Machine-learning estimates for materials that may not exist (not calculations).

We ran ML-r2SCAN on a-CaO-ZrO2-Al2O3-Nb2O5 (25.6 mol% ZrO2, 10.5 mol% Al2O3 and 5.8 mol% Nb2O5, balance CaO) (remark: a learned potential made the glass) and found that its static dielectric constant is 15.